an ML model of a dielectric-dependent hybrid+SOC gives KTaO3/LaAlxIn1−xO3 (x = 0.75), coherently strained to (001)-oriented LaGaO3 (remark: this method failed a lab check) a valence-band edge of KTaO3 above that of LaAl0.75In0.25O3 of -0.16 eV.
an ML model of a dielectric-dependent hybrid+SOC predicts that β-AlIn0.25Ga0.75O3/β-Al1.5Ga0.5O3 on β-In0.25Ga1.75O3(−201) (remark: this method failed a lab check) has a valence-band edge of β-AlIn0.25Ga0.75O3 above that of β-Al1.5Ga0.5O3 of 0.26 eV.
an ML model of a dielectric-dependent hybrid+SOC predicts that BiGaO3/CaZrO3, coherently strained to (001)-oriented SrSnO3 (remark: this method failed a lab check) has a valence-band edge of BiGaO3 above that of CaZrO3 of 1.27 eV.
an ML model of a dielectric-dependent hybrid+SOC gives BaHfxGe1−xO3 (x = 0.25)/CaHfO3, coherently strained to (001)-oriented GdScO3 (remark: this method failed a lab check) a valence-band edge of BaHf0.25Ge0.75O3 above that of CaHfO3 of 0.26 eV.
an ML model of a dielectric-dependent hybrid+SOC gives β-(InxGa1−x)2O3 (x = 0.125)/β-Al0.25In0.25Ga1.5O3, coherently strained to (001)-oriented β-Al0.5In0.5GaO3 (remark: this method failed a lab check) a valence-band edge of β-In0.25Ga1.75O3 above that of β-Al0.25In0.25Ga1.5O3 of -0.03 eV.
an ML model of a dielectric-dependent hybrid+SOC gives CaSnO3/SrZrxSn1−xO3 (x = 0.5), coherently strained to (001)-oriented SrTiO3 (remark: this method failed a lab check) a valence-band edge of CaSnO3 above that of SrZr0.5Sn0.5O3 of -0.08 eV.
an ML model of a dielectric-dependent hybrid+SOC predicts that SrxPb1−xZrO3 (x = 0.5)/SrZrO3, coherently strained to (001)-oriented LaScO3 (remark: this method failed a lab check) has a valence-band edge of Sr0.5Pb0.5ZrO3 above that of SrZrO3 of 1.35 eV.
an ML model of a dielectric-dependent hybrid+SOC gives β-Ga2O3/β-Al0.25Ga1.75O3 on β-In0.25Ga1.75O3(010) (remark: this method failed a lab check) a valence-band edge of β-Ga2O3 above that of β-Al0.25Ga1.75O3 of -0.03 eV.
an ML model of a dielectric-dependent hybrid+SOC gives BaZrxTi1−xO3 (x = 0.25)/YScxLu1−xO3 (x = 0.5), coherently strained to (001)-oriented BaSn0.5Ge0.5O3 (remark: this method failed a lab check) a valence-band edge of BaZr0.25Ti0.75O3 above that of YSc0.5Lu0.5O3 of -0.26 eV.
an ML model of a dielectric-dependent hybrid+SOC gives β-(AlxGa1−x)2O3 (x = 0.125)/β-AlxIn1−xGaO3 (x = 0.5), coherently strained to (−201)-oriented β-Al0.5In0.5GaO3 (remark: this method failed a lab check) a valence-band edge of β-Al0.25Ga1.75O3 above that of β-Al0.5In0.5GaO3 of -0.27 eV.
an ML model of a dielectric-dependent hybrid+SOC gives LaGaxSc1−xO3 (x = 0.75)/KTaxNb1−xO3 (x = 0.75), coherently strained to (001)-oriented Na0.5Ag0.5NbO3 (remark: this method failed a lab check) a valence-band edge of LaGa0.75Sc0.25O3 above that of KTa0.75Nb0.25O3 of 0.12 eV.
an ML model of a dielectric-dependent hybrid+SOC gives β-AlInxGa1−xO3 (x = 0.5)/β-(InxGa1−x)2O3 (x = 0.125), coherently strained to (001)-oriented β-Al0.5Ga1.5O3 (remark: this method failed a lab check) a valence-band edge of β-AlIn0.5Ga0.5O3 above that of β-In0.25Ga1.75O3 of 0.03 eV.
an ML model of a dielectric-dependent hybrid+SOC predicts that SrZrxHf1−xO3 (x = 0.25)/BaxPb1−xTiO3 (x = 0.5), coherently strained to (001)-oriented CaZr0.75Ti0.25O3 (remark: this method failed a lab check) has a valence-band edge of SrZr0.25Hf0.75O3 above that of Ba0.5Pb0.5TiO3 of -1.40 eV.
an ML model of a dielectric-dependent hybrid+SOC gives AgNbO3/PbHfxSn1−xO3 (x = 0.75), coherently strained to (001)-oriented KNbO3 (remark: this method failed a lab check) a valence-band edge of AgNbO3 above that of PbHf0.75Sn0.25O3 of 0.09 eV.
an ML model of a dielectric-dependent hybrid+SOC gives SrZr0.5Hf0.5O3/BaSn0.25Ti0.75O3 on SrHf0.25Ti0.75O3(001) (remark: this method failed a lab check) a valence-band edge of SrZr0.5Hf0.5O3 above that of BaSn0.25Ti0.75O3 of -0.51 eV.
an ML model of a dielectric-dependent hybrid+SOC gives BaTiO3/NaSbO3 on Y0.5Bi0.5ScO3(001) (remark: this method failed a lab check) a valence-band edge of BaTiO3 above that of NaSbO3 of 0.87 eV.
an ML model of a dielectric-dependent hybrid+SOC gives β-Al1.25In0.5Ga0.25O3/β-Al1.5In0.5O3 on β-AlIn0.25Ga0.75O3(−201) (remark: this method failed a lab check) a valence-band edge of β-Al1.25In0.5Ga0.25O3 above that of β-Al1.5In0.5O3 of 0.16 eV.
an ML model of a dielectric-dependent hybrid+SOC gives LaGaxSc1−xO3 (x = 0.75)/NaTaO3, coherently strained to (001)-oriented SrHfO3 (remark: this method failed a lab check) a valence-band edge of LaGa0.75Sc0.25O3 above that of NaTaO3 of -0.06 eV.
an ML model of a dielectric-dependent hybrid+SOC gives β-AlInxGa1−xO3 (x = 0.5)/β-(AlxGa1−x)2O3 (x = 0.375), coherently strained to (010)-oriented β-Al0.75In0.25GaO3 (remark: this method failed a lab check) a valence-band edge of β-AlIn0.5Ga0.5O3 above that of β-Al0.75Ga1.25O3 of -0.07 eV.
an ML model of a dielectric-dependent hybrid+SOC predicts that CaHfO3/BiAlxSc1−xO3 (x = 0.25), coherently strained to (001)-oriented KNbO3 (remark: this method failed a lab check) has a valence-band edge of CaHfO3 above that of BiAl0.25Sc0.75O3 of -1.34 eV.
an ML model of a dielectric-dependent hybrid+SOC gives PbSnxTi1−xO3 (x = 0.5)/PbZrxSn1−xO3 (x = 0.25), coherently strained to (001)-oriented NaTa0.25Nb0.75O3 (remark: this method failed a lab check) a valence-band edge of PbSn0.5Ti0.5O3 above that of PbZr0.25Sn0.75O3 of 0.22 eV.
an ML model of a dielectric-dependent hybrid+SOC predicts that KTaO3/Y0.5Bi0.5Al0.25Sc0.75O3 on LaInO3(001) (remark: this method failed a lab check) has a valence-band edge of KTaO3 above that of Y0.5Bi0.5Al0.25Sc0.75O3 of -0.63 eV.
an ML model of a dielectric-dependent hybrid+SOC predicts that BaxPb1−xTiO3 (x = 0.5)/KTaO3, coherently strained to (001)-oriented SrTiO3 (remark: this method failed a lab check) has a valence-band edge of Ba0.5Pb0.5TiO3 above that of KTaO3 of 1.22 eV.
an ML model of a dielectric-dependent hybrid+SOC predicts that KTaO3/K0.5Ag0.5Ta0.25Nb0.75O3, coherently strained to (001)-oriented K0.5Ag0.5TaO3 (remark: this method failed a lab check) has a valence-band edge of KTaO3 above that of K0.5Ag0.5Ta0.25Nb0.75O3 of -0.44 eV.
an ML model of a dielectric-dependent hybrid+SOC predicts that KTaO3/AgNbO3, coherently strained to (001)-oriented PbTiO3 (remark: this method failed a lab check) has a valence-band edge of KTaO3 above that of AgNbO3 of -0.97 eV.
an ML model of a dielectric-dependent hybrid+SOC predicts that AgTaxSb1−xO3 (x = 0.25)/La0.5Bi0.5Al0.25Lu0.75O3, coherently strained to (001)-oriented SrTiO3 (remark: this method failed a lab check) has a valence-band edge of AgTa0.25Sb0.75O3 above that of La0.5Bi0.5Al0.25Lu0.75O3 of -0.70 eV.
an ML model of a dielectric-dependent hybrid+SOC predicts that LaAlxSc1−xO3 (x = 0.75)/SrxPb1−xTiO3 (x = 0.5), coherently strained to (001)-oriented PbTiO3 (remark: this method failed a lab check) has a valence-band edge of LaAl0.75Sc0.25O3 above that of Sr0.5Pb0.5TiO3 of -1.02 eV.
an ML model of a dielectric-dependent hybrid+SOC gives β-Al0.5In0.25Ga1.25O3/β-(AlxGa1−x)2O3 (x = 0.75), coherently strained to (010)-oriented β-In0.25Ga1.75O3 (remark: this method failed a lab check) a valence-band edge of β-Al0.5In0.25Ga1.25O3 above that of β-Al1.5Ga0.5O3 of 0.23 eV.
an ML model of a dielectric-dependent hybrid+SOC gives SrxPb1−xHfO3 (x = 0.5)/PbZrxHf1−xO3 (x = 0.5), coherently strained to (001)-oriented SrTiO3 (remark: this method failed a lab check) a valence-band edge of Sr0.5Pb0.5HfO3 above that of PbZr0.5Hf0.5O3 of 0.13 eV.
an ML model of a dielectric-dependent hybrid+SOC predicts that Sr0.5Pb0.5Ti0.25Ge0.75O3/BaxPb1−xHfO3 (x = 0.5), coherently strained to (001)-oriented LaAl0.25Sc0.75O3 (remark: this method failed a lab check) has a valence-band edge of Sr0.5Pb0.5Ti0.25Ge0.75O3 above that of Ba0.5Pb0.5HfO3 of 0.15 eV.
an ML model of a dielectric-dependent hybrid+SOC gives PbZrxTi1−xO3 (x = 0.5)/CaZrO3, coherently strained to (001)-oriented PbSnO3 (remark: this method failed a lab check) a valence-band edge of PbZr0.5Ti0.5O3 above that of CaZrO3 of 1.31 eV.
an ML model of a dielectric-dependent hybrid+SOC predicts that LaxBi1−xAlO3 (x = 0.5)/LaAlO3, coherently strained to (001)-oriented LaAlO3 (remark: this method failed a lab check) has a valence-band edge of La0.5Bi0.5AlO3 above that of LaAlO3 of 0.39 eV.